Estimated by a model fitted to DFT

ML-HSE06 predicts that a complex of Ba at an Al site and a Hf atom occupying an Al site in wurtzite AlN (remark: shallow levels aren't counted) has a ε(0/-1) measured down from the conduction band edge of 0.31 eV.